At the ML-r2SCAN+rVV10 with HSE06 band edges level, a SiC (110) [F-43m]/GeS (001) [Pnma] stack shows a VBO (SiC − GeS) of -0.96 eV.
According to ML-r2SCAN+rVV10 with HSE06 band edges, a LaAsTe (001) [Pnma]/BaSe (100) [Fm-3m] stack has a VBO (LaAsTe − BaSe) of 1.42 eV.